Learned estimates of DFT results.

ML-HSE06 hybrid DFT predicts that Tl$_2$ZrI$_6$O$_{18}$ in R$\bar{3}$, rhombohedral has an estimated band gap of 4.43 eV.
ML-r2SCAN meta-GGA predicts that La2Si15Se18O16 in Cc has a mean lattice thermal conductivity with one isotope of each element at 300 K by the Boltzmann equation in r2SCAN of 0.88 W/(m K).